Neural-network predictions

ML-r²SCAN+rVV10 with HSE06 band edges run on thorium dioxide (111) with a palladium(111) overlayer finished: barrier height ΦBn = 3.1 eV
ML-r²SCAN+rVV10 with HSE06 band edges run on cadmium fluoride (110) with a rhodium(111) overlayer finished: barrier height ΦBn = 1.1 eV
ML-r²SCAN+rVV10 with HSE06 band edges run on lithium phosphate (010) with a silver(001) overlayer finished: barrier height ΦBn = 4.3 eV
ML-r²SCAN+rVV10 with HSE06 band edges run on tin monoxide (001) with an iridium(001) overlayer finished: barrier height ΦBn = 0.1 eV
ML-r²SCAN+rVV10 with HSE06 band edges run on Hf-terminated strontium hafnate (101) with a CuPd(110) overlayer finished: barrier height ΦBn = 3.1 eV
ML-r²SCAN+rVV10 with HSE06 band edges run on layered boron nitride-structured boron nitride (0001) with a silver(111) overlayer finished: barrier height ΦBn = 3.0 eV
ML-r²SCAN+rVV10 with HSE06 band edges run on Co(0001) on CdF2(111) (fluorite structure) finished: barrier height ΦBn = 0.5 eV
ML-r²SCAN+rVV10 with HSE06 band edges run on Ga(010) on MgF2(110) (rutile structure) finished: barrier height ΦBn = 2.9 eV
ML-r²SCAN+rVV10 with HSE06 band edges run on lanthanum oxyorthosilicate (−101) with a molybdenum(110) overlayer finished: barrier height ΦBn = 2.2 eV
ML-r²SCAN+rVV10 with HSE06 band edges run on Pd(111) on NaCl(110) (rock salt structure) finished: barrier height ΦBn = 3.1 eV
ML-r²SCAN+rVV10 with HSE06 band edges run on zinc oxide (10−10) with an iridium(001) overlayer finished: barrier height ΦBn = 0.5 eV
ML-r²SCAN+rVV10 with HSE06 band edges run on lithium phosphate (110) with a Cu3Au(111) overlayer finished: barrier height ΦBn = 4.9 eV
ML-r²SCAN+rVV10 with HSE06 band edges run on potassium bromide (001) with an antimony(0001) overlayer finished: barrier height ΦBn = 3.1 eV
ML-r²SCAN+rVV10 with HSE06 band edges run on corundum-structured gallium oxide (01−12) with an iridium(001) overlayer finished: barrier height ΦBn = 1.6 eV
ML-r²SCAN+rVV10 with HSE06 band edges run on yttrium orthoaluminate (001) with a lead(111) overlayer finished: barrier height ΦBn = 3.4 eV
ML-r²SCAN+rVV10 with HSE06 band edges run on zinc blende-structured silicon carbide (110) with a palladium(111) overlayer finished: barrier height ΦBn = 0.9 eV
ML-r²SCAN+rVV10 with HSE06 band edges run on Sr-terminated strontium zirconate (010) with a cobalt aluminide (110) overlayer finished: barrier height ΦBn = 1.9 eV
ML-r²SCAN+rVV10 with HSE06 band edges run on magnesium oxide (001) with a bismuth(0001) overlayer finished: barrier height ΦBn = 4.2 eV
ML-r²SCAN+rVV10 with HSE06 band edges run on Pt(001) on GeO2(100) (rutile structure) finished: barrier height ΦBn = 0.1 eV
ML-r²SCAN+rVV10 with HSE06 band edges run on Sr-terminated strontium hafnate (101) with a barium(110) overlayer finished: barrier height ΦBn = 1.2 eV
ML-r²SCAN+rVV10 with HSE06 band edges run on tantalum(V) nitride (011) with a barium(110) overlayer finished: barrier height ΦBn = 0.0 eV
ML-r²SCAN+rVV10 with HSE06 band edges run on lithium tantalate (10−10) with a lanthanum(001) overlayer finished: barrier height ΦBn = 0.5 eV
ML-r²SCAN+rVV10 with HSE06 band edges run on Pb(001) on LaScO3(100) (orthorhombic perovskite structure) finished: barrier height ΦBn = 2.4 eV
ML-r²SCAN+rVV10 with HSE06 band edges run on hafnium germanate (001) with a copper(001) overlayer finished: barrier height ΦBn = 1.7 eV